1. BiSc3O6 [#57]: ML-r2SCAN+rVV10 ΔEf -3.22 eV atom⁻¹
2. PbGeSeS [#31]: ML-rev-vdW-DF2 ΔEf -0.41 eV atom⁻¹
3. OsNb15O20 [#8]: ML-r2SCAN ΔEf -2.38 eV atom⁻¹
4. melt-quenched amorphous Al2O3–WO3 (51.5 mol% Al2O3, 48.5 mol% WO3): ML-r2SCAN (remark: a learned potential made the glass) zero-frequency dielectric constant 8.6